Estimated by a model fitted to DFT

## ZrHfO4 (space group Pc), Sc atom occupying a Hf lattice site next to an O interstitial, ordered alloy phase
ML-estimated DFT-HSE06 results
remark: shallow levels aren't counted
(1+/1−) CTL above the VBM: 1.23 eV

## ZnO, Sc atom occupying a Zn lattice site next to H in an interstitial position
ML-estimated DFT-HSE06 results
remark: shallow levels aren't counted
(2+/0) CTL above the VBM: 2.5 eV

## 4H-SiC, Si on the C site next to a Sn atom occupying a Si lattice site
estimated DFT-HSE06 results
remark: shallow levels aren't counted
(1+/0) CTL above the VBM: 0.58 eV

## cubic Y2O3, Be atom occupying an Y lattice site next to a Zn atom occupying an Y lattice site
surrogate DFT-HSE06 results
remark: shallow levels aren't counted
(2−/4−) CTL above the VBM: 5.53 eV

## ceria (CeO2), Li atom occupying a Ce lattice site next to a Sc atom occupying a Ce lattice site
ML-estimated DFT-HSE06 results
remark: shallow levels aren't counted
(1−/2−) CTL above the VBM: 1.21 eV

## hexagonal BN, Cl atom occupying a N lattice site next to Cu in an interstitial position
ML-estimated DFT-HSE06 results
remark: shallow levels aren't counted
(0/1−) CTL above the VBM: 4.71 eV

## alpha-quartz GeO2, In atom occupying a Ge lattice site next to Cr in an interstitial position
ML-estimated DFT-HSE06 results
remark: shallow levels aren't counted
(1+/0) CTL above the VBM: 3.94 eV

## α-quartz SiO2 (space group P3221), F on O's site next to Sc on Si's site
ML-estimated DFT-HSE06 results
remark: shallow levels aren't counted
(1+/0) CTL above the VBM: 0.47 eV